YSc3Rh4Te4 in P-43m, #215
functional: ML-r2SCAN+rVV10
directionally averaged lattice thermal conductivity κ_l at 300 K for a monoisotopic composition (Peierls–Boltzmann equation, r2SCAN): 7 W m⁻¹ K⁻¹

Tl4PbI6 in Pbam, #55
functional: ML-hybrid DFT (HSE06)
high-frequency dielectric constant: 6.0

ZnSiP2 in P-4m2, #115, (001) slab
functional: ML-DFT (r2SCAN)
E_vac − E_VBM: 4.7 eV

K(110) on Si-ended V3Si(111) (A15 structure)
functional: ML-r2SCAN+rVV10
remark: this method failed a lab check
work of interfacial separation per unit area: 1.1 J m⁻²